## amorphous Hf0.79Al0.21O0.271N1.083
ML-r2SCAN results
remark: a learned potential made the glass
static dielectric constant: 23

## amorphous 66.7HfO2–16.7BaO–12.5SiO2–4.2Al2O3 (mol%)
ML-r2SCAN results
remark: a learned potential made the glass
static dielectric constant: 15

## amorphous Si81Ni19 (2.608 g/cc)
ML-r2SCAN results
remark: a learned potential made the glass
static dielectric constant: 20

## amorphous Al96H4 (2.243 g/cc)
ML-r2SCAN results
remark: a learned potential made the glass
static dielectric constant: 15

## amorphous Se68Zn32 oxide
ML-r2SCAN results
remark: a learned potential made the glass
static dielectric constant: 9

## amorphous Si0.52Al0.41B0.07O0.721N0.693
ML-r2SCAN results
remark: a learned potential made the glass
static dielectric constant: 8

## amorphous Mg46C15N31Al8 (2.613 g/cc)
ML-r2SCAN results
remark: a learned potential made the glass
static dielectric constant: 12

## amorphous Ge28Se35S23Bi14
ML-r2SCAN results
remark: a learned potential made the glass
static dielectric constant: 13

## amorphous 98.5SiO2–1.5Al2O3 (mol%)
ML-r2SCAN results
remark: a learned potential made the glass
static dielectric constant: 3.8

## amorphous P20As15Te34S31
ML-r2SCAN results
remark: a learned potential made the glass
static dielectric constant: 17

## amorphous H38B25Si22C15 (1.964 g/cc)
ML-r2SCAN results
remark: a learned potential made the glass
static dielectric constant: 10

## amorphous 83.7HfO2–12.2La2O3–4.1Al2O3 (mol%)
ML-r2SCAN results
remark: a learned potential made the glass
static dielectric constant: 20

## amorphous Ge61Te20Cu19
ML-r2SCAN results
remark: a learned potential made the glass
static dielectric constant: 24

## amorphous Ga22Hf6Se72
ML-r2SCAN results
remark: a learned potential made the glass
static dielectric constant: 12

## amorphous 82SiO2–16GeO2–2HfO2 (mol%)
ML-r2SCAN results
remark: a learned potential made the glass
static dielectric constant: 4.2

## amorphous Si0.73Al0.21B0.06O1.624N0.161
ML-r2SCAN results
remark: a learned potential made the glass
static dielectric constant: 4.7

## amorphous Zr0.42Sc0.3Hf0.28O1.715N0.09
ML-r2SCAN results
remark: a learned potential made the glass
static dielectric constant: 22

## amorphous 34.2Al2O3–43HfO2–22.8ZrO2 (mol%)
ML-r2SCAN results
remark: a learned potential made the glass
static dielectric constant: 15

## amorphous Ti75Ge25 oxide
ML-r2SCAN results
remark: a learned potential made the glass
static dielectric constant: 21

## amorphous 48.4MgO–18.3Al2O3–12.4La2O3–20.9BaO (mol%)
ML-r2SCAN results
remark: a learned potential made the glass
static dielectric constant: 14

## amorphous Pb53Ba40Bi7 oxide
ML-r2SCAN results
remark: a learned potential made the glass
static dielectric constant: 16

## amorphous Si0.62La0.38O0.795N0.677
ML-r2SCAN results
remark: a learned potential made the glass
static dielectric constant: 15

## amorphous 72SnO2–14.3Ga2O3–13.7WO3 (mol%)
ML-r2SCAN results
remark: a learned potential made the glass
static dielectric constant: 14

## amorphous Ca90O10 at 2.329 g/cm³
ML-r2SCAN results
remark: a learned potential made the glass
static dielectric constant: 14